Output of a DFT surrogate for real and hypothetical materials (not calculations).

Within ML-r2SCAN with HSE06's shift, a-Al$_{2}$O$_{3}$-BaO-SiO$_{2}$-B$_{2}$O$_{3}$ (29.7 mol% SiO$_{2}$, 26.5 mol% Al$_{2}$O$_{3}$ and 2.6 mol% B$_{2}$O$_{3}$, balance BaO) (remark: a learned potential made the glass; this method failed a lab check) is found to have a predicted Tauc band gap of 5.76 eV. Within ML-r2SCAN+rVV10, the dilute limit of Sn doping in C (P6$_{3}$/mmc) is found to have a solution enthalpy referenced to the pure solute element of 7.28 eV. Ag$_{5}$Al$_{2}$Sr$_{4}$ (P2/m) was studied in ML-r2SCAN, where its predicted E$_{gap}$ equals 0.00 eV. Cr vacancy (Vac$_{\mathrm{Cr}}$) diffusion in Cr$_{2}$Te$_{3}$ (Fddd) (ion charge: 3, path: the easiest) was studied in ML-r2SCAN on a learned potential's paths, where its migration barrier E$_{m}$ equals 1.39 eV. Sc4C2BiS (P-6m2) was studied in ML-r2SCAN+rVV10, where its G equals 74 GPa. Within ML-r2SCAN, Rh3Pb on amorphous Al2O3 with 4.5 O/nm² between them (remark: a learned potential made the glass; this method failed a lab check) is found to have an effective gate work function φ$_{m}$,eff of 5.43 eV. Within an ML model of a learned potential, amorphous silicon aluminum titanium yttrium oxynitride (Si0.32Al0.31Ti0.29Y0.08O1.647N0.105) is found to have a specific mass of 3.22 g/cm3. CuScTe$_{2}$ (P3m1) was studied in ML-r2SCAN+rVV10, quasi-harmonic to first order, where its direction-averaged linear expansion coefficient α$_{L}$(300 K) computed with the r2SCAN functional equals 12.4 ppm/K. Within ML-r2SCAN+rVV10, FrLi$_{2}$P (C2/m) is found to have a hole effective mass of 1.00 m0. a-Te$_{79}$Ge$_{12}$Si$_{5}$Se$_{4}$ was studied in ML-HSE06 (remark: a learned potential made the glass), where its predicted band gap (tail states excluded) equals 1.32 eV. The dilute limit of Cu doping in Pt was studied in ML-r2SCAN, where its solution enthalpy referenced to the pure solute element equals -0.45 eV. AlTaO$_{4}$(010) (Pbcn)/CuGaSe$_{2}$(110) (I-42d) was studied in ML-r2SCAN+rVV10 with HSE06 band edges, where its ΔE$_{v}$ (film relative to the substrate) equals -2.84 eV.